# Machine-learning estimates

| Compound | Theory | Remark | Unrelaxed interfacial separation energy per unit area [J/m²] |
|---|---|---|---|
| a-HfO₂ covered by Pt₃Be, interfacial oxygen 4.5 nm⁻² | ML-r²SCAN | a learned potential made the glass | 3.17 |
| a-HfSiO₄ covered by crystalline AuIr, interfacial oxygen 7 nm⁻² | ML-r²SCAN | a learned potential made the glass | 1.20 |